We used a machine-learned model to estimate what the named method would give for every value below; these are not calculations or measurements. Some random noise has been added.

Density functional theory with ML-estimated DFT (r2SCAN) puts the relaxed separation energy per unit area for the interface between Ni(001) and TiO2-terminated BaTiO3(001) containing C at a dose of 1.1e15 cm^-2 (remark: not checked against measurements) at 0.8 J m-2.
Using ML-estimated DFT (r2SCAN), we find that the segregation energy (best interface site versus semiconductor bulk, negative values favour pile-up) for an interstitial Sc atom where Bi meets Si(111) (remark: an idealized interface) is -1.5 eV.
This section concerns a single B interstitial attached to the dopant-decorated vacancy Mg4V in diamond cubic Si (Fd-3m), whose interstitial binding energy (relative to the existing neutral cluster and a distant neutral interstitial, positive if bound) in ML-estimated hybrid DFT (HSE06) is 4.3 eV.
Within the ML-estimated DFT (r2SCAN) approximation, the segregation energy (dopant energy at the best interface site minus that inside the semiconductor) for a single Ag interstitial at the Er5Si3/Si(100) interface (remark: an idealized interface) takes the value -2.64 eV.
For the Li interstitial added to a single In3V defect in diamond-cubic Ge (Fd-3m), ML-estimated hybrid DFT (HSE06) gives the trapping energy (energy released when the neutral cluster binds one more neutral interstitial) as 1.4 eV.
For reference, the ML-estimated hybrid DFT (HSE06) neutral-interstitial binding energy for an interstitial Ag atom held at a single Zn2V defect in Ge (germanium) is about 3.4 eV.
Method: ML-estimated hybrid DFT (HSE06); property: E_b (neutral pair from neutral constituents, positive means attraction); structure: a substitutional indium atom complexed with a substitutional selenium atom in silicon-I; value: about 2.0 eV.
For a layer of Cu(111) on a substrate of corundum-structured Al2O3(11-20) with an amount of S equivalent to 0.16 ML sandwiched between them (remark: not checked against measurements), ML-estimated DFT (r2SCAN) gives the film-substrate work of separation (including relaxation, with the impurity remaining on the surface where it is more stable) as 0.6 J m-2.
As for Pt$_\text{i}$–Sc$_\text{B}$ in cubic BAs, the association energy (neutral pair from neutral constituents, positive = bound) with ML-estimated hybrid DFT (HSE06) comes out at 2.60 eV.
When the V(O)-Fe(Hf) associate in hafnium silicate (HfSiO4) (I4_1/amd) is treated with ML-estimated hybrid DFT (HSE06), the binding energy E_b (> 0 is attractive) for neutral defects is about 4.3 eV.
Our ML-estimated hybrid DFT (HSE06) estimate of the pairing energy for neutral defects (positive if bound) for the W-Pd pair (W(i)–Pd(Si)) in zinc-blende SiGe (ordered alloy) is 2.1 eV.
Going by ML-estimated hybrid DFT (HSE06), the binding energy (positive if they attract) (between neutral defects) for the complex formed by substitutional Pt on the Ge site and substitutional Sr on the Si site in zinc-blende Si0.5Ge0.5 (alloy in an ordered configuration) should be 1.2 eV.
Within the ML-estimated DFT (r2SCAN) approximation, the segregation energy (final minus initial energy as the dopant leaves the semiconductor interior for the best interface site) for substitutional Bi on the Si site at the interface between ZrMo2 (relaxed from COD 1522745) and Si(111) (remark: an idealized interface) takes the value -0.97 eV.
Modelling interstitial vanadium at the YH2/Si(100) interface (remark: an idealized interface) with ML-estimated DFT (r2SCAN), one finds that the best-site segregation energy is -0.3 eV.
We report the ML-estimated hybrid DFT (HSE06) binding energy (positive if they attract) (between neutral defects) for H incorporated on the Ge sublattice neighboring interstitial Pt in zinc-blende Si0.5Ge0.5 (F-43m, an ordered alloy) as 4.17 eV.
Entry for the defect in silicon-I made by adding an interstitial S atom to a vacancy decorated with two Zn on adjacent substitutional sites (remark: all defects neutral): ML-estimated hybrid DFT (HSE06) interstitial trapping energy = about 6.0 eV.
With exchange and correlation described by ML-estimated hybrid DFT (HSE06), the pair binding energy (isolated defects minus complex) for neutral pair from neutral constituents for Br on O's site next to P on O's site in theta-Al2O3 (C2/m) is 2.5 eV.
